Estimated by a model fitted to DFT

When hexagonal Co(101̄1) on a B35 CoSn(0001) substrate is calculated with ML-estimated r²SCAN+rVV10, the ideal work of separation is 4.19 J m⁻².
We ran ML-estimated r²SCAN+rVV10 on Zn(0001)/W₂C(111) (remark: this method has passed no lab check, and failed one on pairs that react) and found that its ideal work of separation is 2.56 J m⁻².
We ran ML-estimated r²SCAN+rVV10 on I-42m Cu2ZnGeSe4(001) on P4/nmm SnO(001) and found that its ideal work of separation is 0.68 J m⁻².
We ran ML-estimated r²SCAN+rVV10 on Fm-3m GdSb(100) on P-4m2 HgCdTe2(112) [zincblende (110)] (remark: this method failed a lab check: work of separation) and found that its ideal work of separation is 0.67 J m⁻².
We ran ML-estimated r²SCAN+rVV10 on Au(111) on GaN(11−20) (wurtzite structure) (remark: this method failed its lab check) and found that its ideal work of separation is 1.33 J m⁻².
We ran ML-estimated r²SCAN+rVV10 on Pm-3n Nb3Au(110) on Pnma SrHfO3(001) (remark: this method failed a lab check: work of separation) and found that its ideal work of separation is 2.26 J m⁻².
We ran ML-estimated r²SCAN+rVV10 on tetragonal Mo₅Ge₃(101) on a cubic Ir(111) substrate and found that its ideal work of separation is 4.55 J m⁻².
We ran ML-estimated r²SCAN+rVV10 on Cmc21 WP2(021) on I4/m Hf5Te4(110) and found that its ideal work of separation is 1.3 J m⁻².
When cubic TbHg(111) on a cubic Fe₄N(111) substrate is calculated with ML-estimated r²SCAN+rVV10, the ideal work of separation is 3.45 J m⁻².
When cubic SrPd₂(100) on a tetragonal Cr₅B₃(101) substrate is calculated with ML-estimated r²SCAN+rVV10, the ideal work of separation is 3.2 J m⁻².
When R-3m PtCoO2(01-12) on P4/mbm Mo3B2(201) is calculated with ML-estimated r²SCAN+rVV10, the ideal work of separation is 3.38 J m⁻².
When tetragonal CdZnTe₂(100) [zincblende (110)] on a cubic La₂Hf₂O₇(110) substrate is calculated with ML-estimated r²SCAN+rVV10, the ideal work of separation is 0.43 J m⁻².
We ran ML-estimated r²SCAN+rVV10 on trigonal Sc₂C(101̄0) on an orthorhombic KAs(001) substrate (remark: this method failed a lab check: work of separation) and found that its ideal work of separation is 1.12 J m⁻².
We ran ML-estimated r²SCAN+rVV10 on tetragonal V₈N(100) on a cubic TiRu(110) substrate and found that its ideal work of separation is 5.91 J m⁻².
We ran ML-estimated r²SCAN+rVV10 on D8m W₅Si₃(101) on a rhombohedral KLaTe₂(0001) substrate (remark: this method failed a lab check: work of separation) and found that its ideal work of separation is 0.36 J m⁻².
We ran ML-estimated r²SCAN+rVV10 on cubic La(111) on a hexagonal ZnO(101̄0) substrate (remark: this method failed a lab check: work of separation) and found that its ideal work of separation is 2.34 J m⁻².
When Ba(110)/MoSi₂(110) is calculated with ML-estimated r²SCAN+rVV10 (remark: this method has passed no lab check, and failed one on pairs that react), the ideal work of separation is 1.85 J m⁻².
We ran ML-estimated r²SCAN+rVV10 on hexagonal Co(101̄0) on a hexagonal Ru₇B₃(101̄0) substrate and found that its ideal work of separation is 4.65 J m⁻².
We ran ML-estimated r²SCAN+rVV10 on P-3m1 CaMg2N2(0001) on P63/mmc Sc2O2S(0001) and found that its ideal work of separation is 1.72 J m⁻².
We ran ML-estimated r²SCAN+rVV10 on tetragonal Hf₃Ge₂(100) on a hexagonal Mo₂GaC(0001) substrate and found that its ideal work of separation is 4.28 J m⁻².
We ran ML-estimated r²SCAN+rVV10 on hexagonal Cd(101̄1) on a cuprite Cu₂O(110) substrate (remark: this method failed a lab check: work of separation) and found that its ideal work of separation is 1.58 J m⁻².
When hexagonal NbN(101̄1) on a cubic ScPd₃(110) substrate is calculated with ML-estimated r²SCAN+rVV10, the ideal work of separation is 3.76 J m⁻².
We ran ML-estimated r²SCAN+rVV10 on hexagonal Zr₅Si₃(0001) on a rhombohedral NaLuS₂(0001) substrate (remark: this method failed a lab check: work of separation) and found that its ideal work of separation is 1.34 J m⁻².
When B1 NdTe(100) on a tetragonal LaOCl(001) substrate is calculated with ML-estimated r²SCAN+rVV10 (remark: this method failed a lab check: work of separation), the ideal work of separation is 0.37 J m⁻².
When cubic Ir(111) on a monoclinic Pt₃Si(111̄) substrate is calculated with ML-estimated r²SCAN+rVV10, the ideal work of separation is 4.38 J m⁻².
We ran ML-estimated r²SCAN+rVV10 on La(001)/Ti-terminated Ti₂SnC(0001) (remark: this method has passed no lab check, and failed one on pairs that react) and found that its ideal work of separation is 2.51 J m⁻².
We ran ML-estimated r²SCAN+rVV10 on cubic LaCd(110) on a cubic GaP(110) substrate (remark: this method failed a lab check: work of separation) and found that its ideal work of separation is 2.02 J m⁻².
We ran ML-estimated r²SCAN+rVV10 on cubic Si(111) on a cubic Mg₂Sn(110) substrate and found that its ideal work of separation is 1.84 J m⁻².
When hexagonal TaB₂(101̄1) on a rhombohedral KBrO₃(112̄0) substrate is calculated with ML-estimated r²SCAN+rVV10 (remark: this method failed a lab check: work of separation), the ideal work of separation is 2.68 J m⁻².
We ran ML-estimated r²SCAN+rVV10 on hexagonal AlB₂(0001) on a cubic AlAs(111)B substrate (remark: this method failed a lab check: work of separation) and found that its ideal work of separation is 1.41 J m⁻².
We ran ML-estimated r²SCAN+rVV10 on Pm-3m Mg3NF3(100) on Pa-3 PtAs2(100) and found that its ideal work of separation is 0.9 J m⁻².
When hexagonal Be(101̄0) on a tetragonal SnO₂(100) substrate is calculated with ML-estimated r²SCAN+rVV10 (remark: this method failed a lab check: work of separation), the ideal work of separation is 2.33 J m⁻².